Approximate values from a learned model for real and hypothetical materials (not first-principles results):

Task: estimate the ML-r2SCAN+rVV10 with HSE06 band edges result for monolayer WSi2N4 on Re(10-10) (remark: this method failed a lab check).
Answer: electron barrier 0.76 eV

Task: estimate the ML-r2SCAN result for the (110) surface plane of tetragonal Mg₂GeO₄ (magnesium orthogermanate) (I4̄, no. 82).
Answer: surface energy 1.25 J/m2

Task: estimate the ML-r2SCAN result for LaMg3As3 (P63mc).
Answer: mean lattice thermal conductivity with one isotope of each element at 300 K by the Boltzmann equation in r2SCAN 3.3 W/(m K)

Q: What does ML-r2SCAN give for orthorhombic SrCuGe (Pnma, no. 62)?
A: The plasma frequency is 3.11 eV.

Q: What does ML-r2SCAN+rVV10 with HSE06 band edges give for the CuGaSe₂(110)/KZnF₃(100) interface?
A: The valence offset (film less substrate) is 3.10 eV.

Task: estimate the ML-r2SCAN+rVV10 with HSE06 band edges result for the NdScO₃(001)/InNbO₄(111̄) interface (remark: 4f levels left out).
Answer: valence offset (film less substrate) 0.52 eV

Task: estimate the ML-r2SCAN+rVV10 result for the NbSe₂/1L ZrS₃ junction.
Answer: unrelaxed work of separation 0.27 J/m²

Q: What does ML-r2SCAN give for largely disordered Y on amorphous Al2O3 (remark: a learned potential made the glass; this method failed a lab check)?
A: The effective work function is 3.30 eV.

Task: estimate the ML-HSE06 result for monoclinic Pb₃Se₂Br₂ (C2/m, no. 12).
Answer: estimated band gap 1.74 eV

Q: What does ML-r2SCAN give for hexagonal HfTiZnN (P6₃mc, no. 186)?
A: The formation energy is -1.09 eV/atom.

Q: What does ML-r2SCAN give for orthorhombic PdCo₂Ga₈ (Cmmm, no. 65)?
A: The estimated band gap is 0.00 eV.

Task: estimate the ML-RPBE result for the (111) surface plane of tetragonal Pa₅TlSi (P4/mmm, no. 123).
Answer: adsorption energy of O by RPBE -2.80 eV